Estimates for ideal, clean interfaces

| formula | theory | remark | work of separation per unit area [J/m²] |
|---|---|---|---|
| CrB-type TaB(111) on rock-salt NaI(100) | ML-r2SCAN+rVV10 | this method failed a lab check: work of separation | 0.7 |
| hexagonal NbN(10-10) on tetragonal YB4(100) | ML-r2SCAN+rVV10 | - | 2.1 |
| cubic V3Ge(100) on trigonal ZrTe2(0001) | ML-r2SCAN+rVV10 | - | 1.6 |
| hexagonal Mg(0001) on antiperovskite Ti3AlN(111) | ML-r2SCAN+rVV10 | - | 2.1 |